* Mn4P6N12S (I-43m), S_i: ML-r2SCAN with HSE06 band edges (remark: further charges may be stable) (0/−1) level relative to the valence band maximum 3.39 eV
* UCd2O5 (C2/c), U_Cd: ML-DD-RSH-CAM (remark: further charges may be stable) (0/−1) level relative to the valence band maximum 4.28 eV
* ZnAs2 (P43212), N_As: ML-DD-RSH-CAM (remark: further charges may be stable) (0/−1) level relative to the valence band maximum 1.49 eV
* VMg2N3 (Cmc21), Si_V: ML-r2SCAN with HSE06 band edges (remark: further charges may be stable) (0/−1) level relative to the valence band maximum 0.81 eV
* LuLaCs2S4 (P-3m1), Cs_La: ML-r2SCAN with HSE06 band edges (remark: further charges may be stable) (0/−1) level relative to the valence band maximum 0.87 eV
* Cu2CdSiSeS3 (Cm), Sr on Se's site: ML-HSE06 (remark: further charges may be stable) (0/−1) level relative to the valence band maximum 1.89 eV
* Na3V10AsPtS18 (Pca21), Na_As: ML-r2SCAN+rVV10 with HSE06 band edges (remark: further charges may be stable) (0/−1) level relative to the valence band maximum 0.44 eV
* AgCuSr2As2 (P-6m2), Cd_Ag: ML-HSE06 (remark: further charges may be stable) (0/−1) level relative to the valence band maximum 0.45 eV
* Sr3CaTe4 (Cmmm), Pb on Ca's site: ML-r2SCAN with HSE06 band edges (remark: further charges may be stable) (0/−1) level relative to the valence band maximum 2.54 eV
* AgC3N2H6S (P-1), v_H: ML-HSE06 (remark: further charges may be stable) (0/−1) level relative to the valence band maximum 4.08 eV
* Cd3MgTe4 (P-43m), Li_Cd: ML-r2SCAN+rVV10 with HSE06 band edges (remark: further charges may be stable) (0/−1) level relative to the valence band maximum 0.13 eV
* Ir2O3 (Pbcn), N_O: ML-HSE06 (remark: further charges may be stable) (0/−1) level relative to the valence band maximum 0.73 eV